Properties predicted by machine learning.

IrGaS (Pca2_1, no. 29), temperature: 300 / ML-r²SCAN / isotope-pure κph at room temperature, averaged over directions (BTE, r2SCAN) 16.2 W/m-K
Mg3Sb2 (P42/nmc), temperature: 300 / ML-r²SCAN / isotope-pure κph at room temperature, averaged over directions (BTE, r2SCAN) 3.5 W/m-K
Li2MgSiTe4 (I-4), temperature: 300 / ML-r2SCAN+rVV10 / isotope-pure κph at room temperature, averaged over directions (BTE, r2SCAN) 3.6 W/m-K
ErBi2O4At (P4/mmm, no. 123), at 300 K / ML-r²SCAN / isotopically pure lattice thermal conductivity 5.1 W/m-K
Mn3Ga3Cu6Se8S4 (I-42m, no. 121) / ML-r²SCAN / isotope-pure κph at room temperature, averaged over directions (BTE, r2SCAN) 5.2 W/m-K
KSr2ScSi2O8 (P-3m1), at 300 K / ML-r²SCAN / isotopically pure lattice thermal conductivity 2.38 W/m-K
ordered Cd0.5Zn0.5Se (Pmn2_1, no. 31), at 300 K / ML-r2SCAN+rVV10 / isotopically pure lattice thermal conductivity 5.1 W/m-K
CoGeS (P2_1/c, no. 14), at 300 K / ML-r²SCAN / isotopically pure lattice thermal conductivity 22.4 W/m-K
Cu2ZrSe2S (C2/m, no. 12) / ML-r2SCAN+rVV10 / isotope-pure κph at room temperature, averaged over directions (BTE, r2SCAN) 1.87 W/m-K
Na2Lu3S4BrO2 (Cmcm), temperature: 300 / ML-r²SCAN / isotope-pure κph at room temperature, averaged over directions (BTE, r2SCAN) 2.15 W/m-K
Pb3Bi4O9 (R3, no. 146), temperature: 300 / ML-r²SCAN / isotope-pure κph at room temperature, averaged over directions (BTE, r2SCAN) 0.72 W/m-K
LiBiMo2O8 (I-4, no. 82), temperature: 300 / ML-r²SCAN / isotope-pure κph at room temperature, averaged over directions (BTE, r2SCAN) 1.40 W/m-K